{"compound": "Pt(111) on BaAl2O4(0001)", "method": "ML-r²SCAN+rVV10", "remark": "this method failed a lab check", "separation work [J m⁻²]": 1.44}
{"compound": "P-4m2 HgCdTe2(100) [zincblende (110)] on Fd-3m Ge(110)", "method": "ML-r²SCAN+rVV10", "remark": "this method failed a lab check", "separation work [J m⁻²]": 1.05}
{"compound": "YOF(0001) on PbZrO3(001)", "method": "ML-r²SCAN+rVV10", "remark": "this method failed a lab check", "separation work [J m⁻²]": 0.83}
{"compound": "Ag2BaGeS4(001) on NbFeSb(110)", "method": "ML-r²SCAN+rVV10", "remark": "this method failed a lab check", "separation work [J m⁻²]": 1.55}
{"compound": "V5Si3(110) on BiCuS2(001)", "method": "ML-r²SCAN+rVV10", "remark": "this method failed a lab check", "separation work [J m⁻²]": 2.92}
{"compound": "Te(10-10) on KI(100)", "method": "ML-r²SCAN+rVV10", "remark": "this method failed a lab check", "separation work [J m⁻²]": 0.20}
{"compound": "P2/c ScTaO4(010) on Cmc21 Sr2Nb2O7(010)", "method": "ML-r²SCAN+rVV10", "remark": "this method failed a lab check", "separation work [J m⁻²]": 1.12}
{"compound": "NdScO3(101) on BAsO4(100)", "method": "ML-r²SCAN+rVV10", "remark": "this method failed a lab check", "separation work [J m⁻²]": 1.47}
{"compound": "Pt(110) on TlBiTe2(10-14)", "method": "ML-r²SCAN+rVV10", "remark": "this method failed a lab check", "separation work [J m⁻²]": 2.49}
{"compound": "Cr(110) on ZrB2(11-20)", "method": "ML-r²SCAN+rVV10", "remark": "this method failed a lab check", "separation work [J m⁻²]": 4.41}
{"compound": "Sr3As4(010) on AlGaN2(100) [wurtzite (11-20)]", "method": "ML-r²SCAN+rVV10", "remark": "this method failed a lab check", "separation work [J m⁻²]": 1.00}
{"compound": "BeO(10-10) on Ba2PdF6(100)", "method": "ML-r²SCAN+rVV10", "remark": "this method failed a lab check", "separation work [J m⁻²]": 0.97}
{"compound": "Y2C3(100) on monoclinic ZrO2(110)", "method": "ML-r²SCAN+rVV10", "remark": "this method failed a lab check", "separation work [J m⁻²]": 1.68}
{"compound": "BiPO4(0001) on Ta3N5(001)", "method": "ML-r²SCAN+rVV10", "remark": "this method failed a lab check", "separation work [J m⁻²]": 1.73}
{"compound": "P42/n Hf3Ge(110) on P-62m Pd2Si(10-10)", "method": "ML-r²SCAN+rVV10", "remark": "this method failed a lab check", "separation work [J m⁻²]": 4.10}
{"compound": "R-3m Th3N4(01-15) on I-42d CuBS2(101)", "method": "ML-r²SCAN+rVV10", "remark": "this method failed a lab check", "separation work [J m⁻²]": 1.51}